# ML estimates for possibly hypothetical materials (not calculations)

Ca2Sc4Te7Se [Imma], T = 300 K by ML-r²SCAN+rVV10 -> median phonon mean free path for heat conduction 31.6 nm
Rb6Ta5NbBrF35 [P1] by ML-r²SCAN+rVV10 -> tensile modulus 18.3 GPa
Ca3MoN4 [Pmn21] by ML-r2SCAN -> largest squared electromechanical coupling factor for thickness-shear vibration 30.4 %
Sc2PdSi3 [Fmmm] by ML-r2SCAN -> imaginary dielectric function ε_2(633 nm) 21.8
SbCoPdRh [Pmmm] by ML-r2SCAN -> fractional change in magnetic moment per fractional change in volume 0.73
CaZrF6 [R-3m] by ML-r²SCAN shifted to the HSE06 gap -> theoretical maximum power conversion efficiency of a 0.5 μm thick solar cell from direct absorption 0.0 %
ordered PdSe0.5S0.5 [P-4m2], T = 300 K by ML-r2SCAN -> lattice thermal conductivity κ_L for 100 nm grains 10.8 W m-1 K-1
SiPdPt2RhAu6 [Immm] by ML-r2SCAN -> volumetric mass density 16.8 g/cm^3
Ra4Ga4SnS12 [P21] by ML-r²SCAN+rVV10 and r²SCAN -> E_b (hole polaron) 97 meV
Ca3AgGa2 [P4/mmm] by ML-r2SCAN -> DOS at the Fermi level 0.483 per eV per atom
Ba2CaLu2P4 [R-3m] by ML-r2SCAN -> transverse acoustic velocity 2.47 km s⁻¹
CaPt4Bi [F-43m] by ML-r2SCAN -> imaginary part of the dielectric constant due to interband transitions at 1.25 eV 33.0